# Properties predicted by machine learning for materials that may not exist

When Au9Pt2Ni (space group P4/mmm, No. 123) is calculated with ML-r2SCAN, the interband ε2 (1.25 eV) is 24.

We ran ML-r2SCAN on SnMgZn2Sr (space group I-4m2, No. 119) and found that its interband ε2 (1.25 eV) is 19.

When Ca7La3Mg3Pd7 (space group Cmcm) is calculated with ML-r2SCAN, the interband ε2 (1.25 eV) is 26.

We ran ML-r2SCAN on Ga2PtRhSr (space group I-4m2, No. 119) and found that its interband ε2 (1.25 eV) is 23.

We ran ML-r2SCAN on Al3Co4Fe (space group I4/mmm, No. 139) and found that its interband ε2 (1.25 eV) is 22.

We ran ML-r2SCAN on Ga6Ba5 (space group Cmmm, No. 65) and found that its interband ε2 (1.25 eV) is 16.

We ran ML-r2SCAN on Ga5Zn3Sr2 (space group Ibam, No. 72) and found that its interband ε2 (1.25 eV) is 17.

We ran ML-r2SCAN on RuCo3Zr2 (space group P6_3/mmc, No. 194) and found that its interband ε2 (1.25 eV) is 46.